ML estimates for possibly hypothetical materials (not first-principles results)

We ran ML-r2SCAN with HSE06 band edges on Nb_La in rhombohedral Ca2LaTaO6 [R3] (in the growth that favours it most) (remark: further charges may be stable) and found that its formation energy with Fermi level in mid gap is -0.44 eV.

We ran an ML model of the study of a defect (r2SCAN+rVV10, against HSE06's band edges) on Tl_Te in rhombohedral ordered MgTe0.5Se0.5 [R3m] (remark: further charges may be stable) and found that its defect's formation energy in mid-gap, under the growth that favours it is 2.13 eV.

When Ba_Cs in orthorhombic CsBi [P2_12_12_1] (in the growth that favours it most) is calculated with ML-r2SCAN with HSE06 band edges (remark: further charges may be stable), the formation energy with Fermi level in mid gap is 0.35 eV.

We ran ML-r2SCAN+rVV10 with HSE06 band edges on Vac_S in tetragonal BeIn2Pb8S15 [P4_2/m] (in the growth that favours it most) (remark: further charges may be stable) and found that its formation energy with Fermi level in mid gap is 0.32 eV.